All results below come from a machine-learned surrogate that estimates what the named method would give; none is a calculation or measurement. Some random noise has been added.

Method: ML-predicted HSE06 hybrid DFT; property: Eb (positive if bound) for neutral defects; structure: a calcium atom occupying a cerium lattice site adjacent to a cobalt atom occupying a cerium lattice site in ceria (CeO2); value: 0.3 eV.
With ML-predicted HSE06 hybrid DFT, the E_b (neutral pair from neutral constituents, isolated defects minus complex) for a complex of a Cl interstitial and a vanadium interstitial in BN (F-43m) is about 4.3 eV.
The ML-predicted HSE06 hybrid DFT number for the binding energy (positive if they attract) (between neutral defects) of an Au–Li defect pair (Au$_\text{Sr}$–Li$_\text{i}$) in antiferrodistortive strontium titanate is about 3.9 eV.
The binding energy (positive if they attract) (between neutral defects) that ML-predicted HSE06 hybrid DFT assigns to the (Agᵢ + As(Ge)) complex in rutile GeO₂ (P4₂/mnm, #136) is 0.47 eV.
In this work, the binding energy (positive if they attract) (between neutral defects) for an O–Te defect pair (O_As–Te_As) in cubic BAs at the ML-predicted HSE06 hybrid DFT level is 1.82 eV.
Going by ML-predicted HSE06 hybrid DFT, the binding energy of the complex for neutral defects (energy released on pairing) for a complex of cerium-site lithium and interstitial carbon (Li_Ce–C_i) in ceria (cerium(IV) oxide) should be about 2.8 eV.
In the case of a complex of Ru in an interstitial position and substitutional F on the Te site in cubic zinc telluride, the binding energy of the complex (neutral defects, positive means attraction) from ML-predicted HSE06 hybrid DFT is about 0.9 eV.
The ML-predicted HSE06 hybrid DFT value of the binding energy (positive if they attract) (between neutral defects) for Co(i)-H(O) in ceria (CeO2) (#225) is about 2.1 eV.
Note on O occupying one Se site and substitutional Si on the Mo site side by side in ML MoSe2: pairing energy (isolated neutral defects minus neutral pair, positive if bound) with ML-predicted HSE06 hybrid DFT is 0.7 eV.
In the ML-predicted HSE06 hybrid DFT description of the lanthanum–chromium complex (La$_{\mathrm{Ga}}$–Cr$_{\mathrm{i}}$) in wurtzite gallium mononitride (P6$_{3}$mc, hexagonal), the E$_{bind}$ (neutral defects, energy released on pairing) is about 0.4 eV.
